Neural-network predictions for known or invented materials

According to ML-r2SCAN+U, Na₂Ni₂PdO₆ (P31m, No. 157) has an energy offset of the next same-spin conduction band of 0.14 eV.
At the ML-r2SCAN+U level, Li₈Ti₃MnCd₃GeO₁₆ (Pmn2₁, No. 31) shows an energy offset of the next same-spin conduction band of 0.48 eV.
According to ML-r²SCAN, Sr4Ru2O9 (P21/c) has an energy offset of the next same-spin conduction band of 0.01 eV.
At the ML-r2SCAN+U level, Ba₁₀Mg₂Fe₃Mo₅O₃₀ (P1̄, No. 2) shows an energy offset of the next same-spin conduction band of 0.03 eV.
At the ML-r2SCAN+rVV10 level, Rb₂CaNiSe₄ (P2/m, No. 10) shows an energy offset of the next same-spin conduction band of 0.25 eV.
At the ML-r2SCAN+rVV10 level, C₇H₁₁ClFeN₂O (P1̄, No. 2) shows an energy offset of the next same-spin conduction band of 0.03 eV.
At the ML-r2SCAN+rVV10 level, NpSCl4 (I4/m) shows an energy offset of the next same-spin conduction band of 0.03 eV.
According to ML-r²SCAN, NiCeS₂ (R3m, No. 160) has an energy offset of the next same-spin conduction band of 0.04 eV.
At the ML-r2SCAN+U+rVV10 level, Mn₁₃Ge₂I₂₄ (P1̄, No. 2) shows an energy offset of the next same-spin conduction band of 0.05 eV.
At the ML-r2SCAN+U level, NaCrC₂O₆ (C2/c, No. 15) shows an energy offset of the next same-spin conduction band of 0.01 eV.
According to ML-r2SCAN+rVV10, Ba3GdInSe6 (R3) has an energy offset of the next same-spin conduction band of 0.28 eV.
According to ML-r2SCAN+U, AgMo(AsO₄)₂ (C2/m, No. 12) has an energy offset of the next same-spin conduction band of 0.27 eV.